Estimated by a model fitted to DFT

We ran ML-estimated r2SCAN+rVV10 on Ga(100) (Cmce) deposited on Li3As(10-10) (P6_3/mmc) (remark: this method failed a lab check: work of separation) and found that its ideal work of separation is 0.94 J/m2.
When V3Sn(100) (Pm-3n) deposited on TaO2(100) (P4_2/mnm) is calculated with ML-estimated r2SCAN+rVV10, the ideal work of separation is 2.62 J/m2.
We ran ML-estimated r2SCAN+rVV10 on LiZn(100) (Fd-3m) deposited on TiO(20-1) (C2/m) and found that its ideal work of separation is 2.02 J/m2.
We ran ML-estimated r2SCAN+rVV10 on YIr2(111) (Fd-3m) deposited on NbAs2(001) (C2/m) and found that its ideal work of separation is 3.54 J/m2.
When Pnma NiGe(001) on P42/mnm MoO2(001) is calculated with ML-estimated r2SCAN+rVV10, the ideal work of separation is 1.45 J/m2.
We ran ML-estimated r2SCAN+rVV10 on Pd(111) (Fm-3m) deposited on Nb3Sn(111) (Pm-3n) and found that its ideal work of separation is 4.5 J/m2.
When Nb3Sn(110) (Pm-3n) deposited on Ca(110) (Fm-3m) is calculated with ML-estimated r2SCAN+rVV10, the ideal work of separation is 2.27 J/m2.
We ran ML-estimated r2SCAN+rVV10 on Imm2 Cu2GeTe3(010) on P63/mmc Be(10-11) and found that its ideal work of separation is 1.17 J/m2.
We ran ML-estimated r2SCAN+rVV10 on P3121 AlPO4(10-10) on P42/mnm TiO2(100) and found that its ideal work of separation is 0.99 J/m2.
We ran ML-estimated r2SCAN+rVV10 on W(100) (Im-3m) deposited on Ag3Sn(001) (Pmmn) and found that its ideal work of separation is 3.39 J/m2.
We ran ML-estimated r2SCAN+rVV10 on NiB(010) (Cmcm) deposited on Ru4Si3(001) (Pnma) and found that its ideal work of separation is 3.42 J/m2.
We ran ML-estimated r2SCAN+rVV10 on GdTaO4(001) (P2/c) deposited on InPO4(011) (Cmcm) and found that its ideal work of separation is 1.6 J/m2.
When MoN(10-10) (P6_3mc) deposited on PtSi(100) (Pnma) is calculated with ML-estimated r2SCAN+rVV10, the ideal work of separation is 2.83 J/m2.
When Sn(100)/rhenium trioxide-type ReO3(110) is calculated with ML-estimated r2SCAN+rVV10 (remark: this method has passed no lab check, and failed one on pairs that react), the ideal work of separation is 0.58 J/m2.
We ran ML-estimated r2SCAN+rVV10 on Pnnm Zr2Se(100) on Pm-3n W(110) and found that its ideal work of separation is 2.81 J/m2.
When SrGa4(112) (I4/mmm) deposited on Co(100) (Fm-3m) is calculated with ML-estimated r2SCAN+rVV10, the ideal work of separation is 2.71 J/m2.
When Zr(0001)/andalusite-type Al2SiO5(001) is calculated with ML-estimated r2SCAN+rVV10 (remark: this method failed a lab check: a work of adhesion's change between two substrates), the ideal work of separation is 2.02 J/m2.
We ran ML-estimated r2SCAN+rVV10 on Sr(001)/trigonal boria-type B2O3(01−11) (remark: this method failed a lab check: a work of adhesion's change between two substrates) and found that its ideal work of separation is 0.61 J/m2.
When FeCo(110) (Pm-3m) deposited on TaSe3(001) (P2_1/m) is calculated with ML-estimated r2SCAN+rVV10, the ideal work of separation is 2.04 J/m2.
When TiAl(101)/cubic perovskite-type SrVO3(110) is calculated with ML-estimated r2SCAN+rVV10 (remark: this method has passed no lab check, and failed one on pairs that react), the ideal work of separation is 2.34 J/m2.
We ran ML-estimated r2SCAN+rVV10 on ZrB12(100) (Fm-3m) deposited on Sb(0001) (R-3m) and found that its ideal work of separation is 1.1 J/m2.
We ran ML-estimated r2SCAN+rVV10 on Mo3Si(100) (Pm-3n) deposited on LaSn3(111) (Pm-3m) and found that its ideal work of separation is 2.72 J/m2.
We ran ML-estimated r2SCAN+rVV10 on Ti5Se4(100) (I4/m) deposited on Cu15Si4(110) (I-43d) and found that its ideal work of separation is 1.36 J/m2.
We ran ML-estimated r2SCAN+rVV10 on Pm-3m CuAu3(111) on Pm-3m ScPd3(100) and found that its ideal work of separation is 3.12 J/m2.